Surrogate-model predictions

surrogate HSE06 gives the interstitial Ti atom [+2] in rutile SnO2 a diffusion barrier of 1.3 eV. ML-predicted r2SCAN predicts that the N_O-V_O pair in charge state +3 in HfSiO4 (I41/amd) (zircon-type) has a migration barrier of 2.15 eV. ML-HSE06 predicts that migration of interstitial As in SiC (P63mc) (4H, charge -1) has an activation energy for migration of 1.85 eV. ML-r2SCAN gives W on In moving with a neighbouring V_In carrying total charge 0 in InP (zinc-blende) a long-range migration barrier of 2.31 eV. estimated r2SCAN predicts that Se on the Ge site paired with a Ge vacancy [-1] in Ge (diamond-cubic) has a hopping barrier for long-range diffusion of 1.12 eV. ML-r2SCAN predicts that Ta on interstitial sites carrying total charge +3 in Si3N4 (β-phase) has a migration barrier of 0.93 eV. estimated r2SCAN predicts that Al-site W with an adjacent Al vacancy carrying total charge -2 in AlAs (F-43m) (zinc-blende) has a migration enthalpy of 2.41 eV. ML-HSE06 predicts that Ge migration by the interstitial mechanism in GaAs (F-43m) (zinc-blende, charge -2) has an activation energy for migration of 0.99 eV. ML-r2SCAN gives substitutional Sb on the Al sublattice diffusing with a Al vacancy, q = -1 in Al2O3 (C2/m) (θ-phase) a migration barrier of 3.02 eV. ML-estimated r2SCAN predicts that migration of interstitial arsenic in Si2N2O (Cmc21) (orthorhombic, charge +3) has a migration barrier of 0.98 eV. ML-estimated r2SCAN predicts that the Co interstitial with charge +1 in SiGe (ordered zinc-blende) has a long-range migration barrier of 0.61 eV. ML-r2SCAN gives the 0 state of mobile interstitial Pt in BeO (P63mc) (wurtzite) a migration barrier of 0.85 eV. ML-r2SCAN gives the Fe_Hf-V_Hf pair [0] in polar orthorhombic HfO2 a migration energy of 2.67 eV. estimated HSE06 gives mobile interstitial F with charge +1 in tetragonal SrTiO3 a diffusion barrier of 2.14 eV. ML-estimated HSE06 gives interstitial Ar carrying total charge 0 in Y2O3 (Ia-3) (bixbyite) a migration barrier of 1.23 eV. estimated r2SCAN gives interstitial Co diffusion in LaAlO3 (R-3c) (rhombohedral, charge +1) a kinetic barrier to long-range diffusion of 2.07 eV. ML-estimated r2SCAN predicts that Ba_Al with a neighbouring V_Al with charge -4 in AlN (wurtzite) has a migration barrier of 2.91 eV. ML-HSE06 gives Br migration by the interstitial mechanism in ZrSiO4 (I41/amd) (zircon-type, charge +1) a migration energy of 0.29 eV. estimated r2SCAN predicts that Cr migration by the interstitial mechanism in MgO (Fm-3m) (rock-salt, charge 0) has a long-range migration barrier of 0.54 eV. estimated r2SCAN predicts that Sb migration by the interstitial mechanism in GeO2 (P42/mnm) (rutile, charge +1) has a migration barrier of 0.91 eV. estimated HSE06 predicts that interstitial Ru diffusion in GaP (F-43m) (zinc-blende, charge +3) has a migration barrier of 1.55 eV. ML-estimated r2SCAN predicts that vacancy-assisted Li on Ni sites (with V_Ni) in NiSi2 (Fm-3m) (fluorite-type) has a hopping barrier for long-range diffusion of 3.22 eV. ML-r2SCAN gives the Sn interstitial carrying total charge +4 in ZrO2 (P42/nmc) (tetragonal) a migration enthalpy of 2.61 eV. estimated HSE06 gives the -5 state of Ag_La with a neighbouring V_La in La2O3 (P-3m1) (hexagonal) a migration barrier of 1.35 eV.